Estimates, from a fitted model

For each compound: ML-estimated band-gap energy [eV]; ML-estimated bulk modulus K [GPa]
EuTe0.9O0.1: 1.8 42.3
RbHTeOF4 (P2_1, No. 4): 5.6 16.8
Mg2RbBa5AsP4: 1.1 33.2
TlSmSe2 (R-3m, No. 166): 1.5 40.3
Rb3Sb0.9Y0.1Se3: 2.1 14.6
KAs2AuI4O17: 2.7 31.9
InBa2TbTe5: 1.3 32.4
Mg0.7Mn0.3SiN2: 4.3 177
Nb2BaP2S11: 1.9 22.4
ZnNa2O3: 3.1 63
Pd2Ag3CaN5O11: 2.3 36.2
WMnLi4O6: 2.6 106
NiO0.84F0.16: 3.8 179
Cd0.99In0.01S (P6_3mc, No. 186): 2.5 61
Ge0.9109Ti0.0581Ga0.026Mo0.005O2 (P4_2/mnm, No. 136): 4.2 231
Na0.95Mg0.05Ge1.98Al0.02N3: 3.4 144
InTm4SbS9: 1.9 66
In0.73Ga0.27AgTe2: 1.1 36.8
LaAsSe: 0.77 75
Hg0.96Be0.04F: 2.6 44.1
HgRbAsSe3: 1.8 18.6
MnCo1.9Ni0.1O4: 1.5 174
NaInS1.3Se0.7: 2.7 45.9
SrCuSe0.08Te0.92F (P4/nmm, No. 129): 2.6 57